Predictions of a model fitted to DFT for known or invented materials (not simulated directly)

Calculations on I in the Ni matrix (T = 550 K) with ML-r²SCAN yield a grain boundary segregation free energy of -1.33 eV. Calculations on Ti2YN (C2/m) with ML-r²SCAN yield a plasma frequency ω_p of 2.38 eV.